# Estimates from a network trained on simulations for known or invented materials

Ge(110) contacted by NiAs2 by ML-DFT-r2SCAN → interface energy 0.86 J/m²
monoclinic AgLi3S6Se2Y4 (C2/m) by ML-G0W0 with spin-orbit coupling → predicted band gap E_g 2.86 eV
NbMnPt2 (I4/mmm), (112) surface by ML-DFT-r2SCAN → specific surface energy 1.96 J/m²
C14H6F8Te (P21) by ML-DFT-HSE06 → predicted band gap E_g 3.78 eV
KNa2PO4 (P21), (110) surface, from the bulk band edges by ML-DFT-HSE06 → valence band maximum below the vacuum level 5.75 eV
triclinic C13H9AuCl3As (P-1) by ML-r2SCAN+rVV10 → m_e* 3.1 m0
solid solution of strontium in nickel at a temperature of 850 K by ML-DFT-r2SCAN → segregation free energy at grain boundaries (ΔF_seg) -2.16 eV
MgRuRhSb (F-43m) by ML-DFT-r2SCAN → predicted band gap E_g 0.00 eV
tetragonal LaPb6Sr (P4/mmm), neutral Sr-site vacancy, Sr-rich by ML-DFT-r2SCAN → ΔE_f 2.27 eV
amorphous Hf66Si13Zr12Al9 oxide by ML-r2SCAN+rVV10 (remark: a learned potential made the glass) → Young's modulus (Y) 137 GPa
Ir(111) on Sr2TiO4(001) (K2NiF4 structure) by ML-r2SCAN+rVV10 with HSE06 band edges → φ_Bn 1.28 eV
Sr3V2O8(0001) (R-3m)/Y3Al5O12(110) (Ia-3d) by ML-r2SCAN+rVV10 with HSE06 band edges → valence band lineup (Sr3V2O8 measured from Y3Al5O12) -0.58 eV